{"compound": "KNa2BiO4", "space_group": "P2/c", "system": "at 300 K", "method": "ML-r2SCAN+rVV10", "κL (isotopically pure) [W/mK]": 2.95}
{"compound": "Be3SiP2Te2", "space_group": "P-4m2", "system": "temperature: 300", "method": "ML-r2SCAN", "isotopically pure average lattice thermal conductivity at 300 K (r2SCAN, BTE) [W/mK]": 68}
{"compound": "Cu2ZnGeOS3", "space_group": "Cm, no. 8", "system": "at 300 K", "method": "ML-r2SCAN", "κL (isotopically pure) [W/mK]": 7.0}
{"compound": "Pb2SiS6", "space_group": "C2/c, no. 15", "method": "ML-r2SCAN+rVV10", "isotopically pure average lattice thermal conductivity at 300 K (r2SCAN, BTE) [W/mK]": 0.52}
{"compound": "FrK5F6", "space_group": "C2/m, no. 12", "method": "ML-r2SCAN", "isotopically pure average lattice thermal conductivity at 300 K (r2SCAN, BTE) [W/mK]": 1.31}
{"compound": "Cs2Zn2Ge8O19", "space_group": "C2, no. 5", "system": "at 300 K", "method": "ML-r2SCAN", "κL (isotopically pure) [W/mK]": 1.85}
{"compound": "Ba3Zn2O5", "space_group": "P4/mmm, no. 123", "system": "at 300 K", "method": "ML-r2SCAN", "κL (isotopically pure) [W/mK]": 2.86}
{"compound": "Sr3YScO6", "space_group": "P3, no. 143", "system": "at 300 K", "method": "ML-r2SCAN", "κL (isotopically pure) [W/mK]": 3.9}
{"compound": "Be2InGaCu2Se6", "space_group": "C2/c, no. 15", "method": "ML-r2SCAN+rVV10", "isotopically pure average lattice thermal conductivity at 300 K (r2SCAN, BTE) [W/mK]": 3.9}
{"compound": "C20H22N4O6", "space_group": "P-1, no. 2", "system": "at 300 K", "method": "ML-r2SCAN+U", "κL (isotopically pure) [W/mK]": 1.75}
{"compound": "KNbFeAsO4", "space_group": "P2_1/m, no. 11", "method": "ML-r2SCAN", "isotopically pure average lattice thermal conductivity at 300 K (r2SCAN, BTE) [W/mK]": 2.44}
{"compound": "AuGaS2", "space_group": "Fdd2, no. 43", "method": "ML-r2SCAN+rVV10", "isotopically pure average lattice thermal conductivity at 300 K (r2SCAN, BTE) [W/mK]": 2.44}